Surrogate-model predictions

{"compound": "monoclinic HfO2", "space_group": "P21/c", "system": "C on O's site next to W on Hf's site", "method": "surrogate hybrid DFT (HSE06)", "binding energy (positive if they attract) (C_O(-2) + W_Hf(-1) → C_O–W_Hf(-3)) [eV]": -0.04}
{"compound": "quartz-type germanium oxide", "system": "Lu_Ge-S_O", "method": "ML-predicted hybrid DFT (HSE06)", "binding energy (positive if they attract) (Lu_Ge(0) + S_O(+1) → Lu_Ge–S_O(+1)) [eV]": 2.33}